Approximate values: calculated results with some random noise added.

For a system consisting of a nearest-neighbor H_i–v_Zr pair in monoclinic ordered Hf0.5Zr0.5O2 (#7, ordered alloy) (remark: v_Zr can rearrange into a lower defect), the approximate HSE06 binding energy (positive if they attract) (v_Zr(-2) + H_i(+1) → v_Zr–H_i(-1)) is 1.95 eV.
The value we adopt for the approximate HSE06 binding energy (positive if they attract) (between neutral defects) of a nearest-neighbor v_In–S_As pair in CuAu-type In0.5Ga0.5As (ordered alloy) (remark: v_In can rearrange into a lower defect) is 1.3 eV.
Result for a nearest-neighbor N_O–Al_Hf pair in monoclinic HfO2 (#14), approximate r2SCAN level, transition level above valence band (+3/+2): 0.26 eV.
The value we adopt for the approximate r2SCAN conduction band offset (Ge less Si) of the Ge-on-Si(111) heterointerface is 0.2 eV.
With approximate HSE06, the binding energy (positive if they attract) (between neutral defects) for a nearest-neighbor Sc_Zr–Al_Zr pair in monoclinic ZrO2 (#14) (remark: the host may rearrange around Al_Zr–Sc_Zr(0)) is 0.72 eV.
With exchange and correlation described by approximate r2SCAN, the migration barrier (in all three dimensions) for aluminum interstitial migration in cubic Cu2O (#224, cuprite, charge state +1) (remark: The r2SCAN search in the smaller supercell gave a path whose top lies 0.6 eV above this path's highest saddle in that same cell; r2SCAN's barrier changed by +0.35 eV from the smaller supercell to the larger, so it may not be converged in the cell's size; In r2SCAN a form with the displaced host atom further from the guest, or the host further rearranged, lies up to 0.2 eV below the lowest compact form) is 1.0 eV.
Result for v_S in cubic ZnS, approximate HSE06 level, transition level above valence band (-1/-2): 2.58 eV.
Entry for Te in place of N at the interface of AlN on GaN(0001) (2.85×10¹⁴ per cm²): approximate r2SCAN segregation energy (from the interior of AlN) = -1.31 eV.
The partition energy (inside Al0.25Ga0.75As less inside GaAs) obtained with approximate r2SCAN for B substituting for Al or Ga at the Al0.25Ga0.75As/GaAs(001) interface (1.56·10¹⁴ at./cm²) is 0.05 eV.
The short answer is that the approximate r2SCAN with HSE06 band edges hole barrier for largely disordered CdPt in contact with a-HfO2, interfacial oxygen 4.5 nm⁻² (remark: a learned potential made the glass; doubtful) is 2.28 eV.
Result for a nearest-neighbor B_C–B_C pair in 4H-SiC (#186), approximate HSE06 level, binding energy (positive if they attract) (between neutral defects): 0.7 eV.
Property: hole barrier from the lower sheet into the upper; system: WSi2N4/W0.75Mo0.25S2 bilayer (remark: this method failed a lab check: barrier for holes); approximate r2SCAN+rVV10 with HSE06 band edges value: about -0.55 eV.
What does approximate r2SCAN give for the energy relative to the main interface site (in place of Ge, in the sixth atomic layer of Ge) of Ga in place of Ge or Si at the interface of Si0.5Ge0.5 on Ge(001) (1.55×10¹⁴ per cm²) (remark: the alloy is an ordered stand-in)? 0.0 eV.
We report the approximate HSE06 transition level above valence band (+2/0) for As on Si's site next to interstitial H in alpha-quartz SiO2 (P3221) (remark: As_Si–H_i(+2) is lower with its parts further apart) as about 1.43 eV.
We consider a nearest-neighbor Hf_Al–Ge_Al pair in sapphire (Al2O3) (remark: some electrons of Ge_Al–Hf_Al(-4) may be the host's own; Ge_Al–Hf_Al(-4) may not be converged; the host may rearrange around Ge_Al–Hf_Al(-4); some electrons of Ge_Al(-3) may be the host's own), for which the approximate PBE0 binding energy (positive if they attract) (Ge_Al(-3) + Hf_Al(-1) → Ge_Al–Hf_Al(-4)) is 1.29 eV.
